Estimates, from a fitted model

Table. ML-estimated formation enthalpy [eV atom⁻¹].
Br<sub>2</sub>O<sub>5</sub> 0.03
Ta<sub>14</sub>Cr<sub>3</sub>Ga<sub>6</sub>Mo<sub>2</sub> -0.22
KNa<sub>2</sub>GeBF<sub>10</sub> -3.03
ZrI<sub>4</sub> -1.01
LuGa -0.67
K<sub>3</sub>MnCuCl<sub>7</sub> -1.74
LaZrO3 -3.65
SrCu(CO3)2 -1.90
Sr<sub>2</sub>PtO<sub>3</sub> (Immm, no. 71) -2.33
SrGeN<sub>2</sub> -0.79
NaEuCl<sub>3</sub> -2.50
Ca<sub>4</sub>SbPO -1.83
LaCo4 -0.08
Pr<sub>2</sub>Pd<sub>2</sub>O<sub>7</sub> -2.07
Yb2Te3 -1.46
GaI -0.43